Machine-learning estimates, not calculations

## silicon carbide (F4̄3m), vacancy-mediated sodium diffusion on the carbon sublattice, 3C, 1- charge state
ML-predicted r²SCAN results
migration barrier: 5.14 eV